{"compound": "RaLa2MgO5", "space_group": "Immm", "method": "ML-r2SCAN+U", "effective mass of electrons [m0]": 0.80}
{"compound": "lanthanum (La)", "space_group": "R-3m, #166", "system": "dilute Ge impurity", "method": "ML-r2SCAN+rVV10", "solution energy relative to the elemental solute [eV]": -1.38}